Estimates, from a fitted model

For each compound: ML-estimated bulk modulus [GPa]; ML-estimated highest phonon frequency [cm⁻¹]
Kr₀.₉₅Ce₀.₀₅ (Fm3̄m) = 4.44 150
chlorine pentafluoride = 8.1 880
AlBrO (Pmmn) = 41.8 820
Hf₇N₈ = 252 540
MnPd₂ (Fm3̄m) = 140 220
DySnFe₂ = 99 240
HoPb₂O₂ = 66 440
Ba₂CaCu₂(BiO₄)₂ = 65 630
Mg₀.₉Mn₀.₁Cr₂O₄ = 194 680
RbNb4Fe2 = 80 300
BC₂Cl₁₂Er₇ = 42.7 730
EuNi₃Si₀.₂₈₈B₀.₁₉₂ = 121 380
La3GdGa4O12 = 164 700
molybdenum monocarbide = 351 590
Ca0.39Sr0.61F2 = 72 360
Al₄Ir₅ = 241 390
SmGe₂Au₂ = 102 240
BiTe0.3O0.7 = 71 360
GdTi₂ = 70 220
Ge₂N = 67 580
Pd₃Mg₂Te₂ = 74 270
Nb₂S₃ = 108 430
Zr₂Tl (P4₂/mnm) = 98 200
RbEuBr₃ = 18.0 160